Compound; Space group; Case; Theory; Remark; Result
PdPtS2; R-3m, rhombohedral; -; ML-r²SCAN+rVV10; -; B0 122 GPa
Mn2Rh4W; Immm, orthorhombic; Mn_W–W_Mn double antisite, charge: 0; ML-r²SCAN; -; total energy change on exchanging the positions of two nearby atoms 0.0 eV
a-Si0.62Sr0.3Al0.08O1.029N0.42; -; -; ML-r²SCAN; a learned potential made the glass; estimated E_gap (incl. tail states) 3.4 eV
Hf2Si/ZnO (000-1) contact; -; -; ML-r²SCAN; -; energy per unit interface area -4.3 J/m²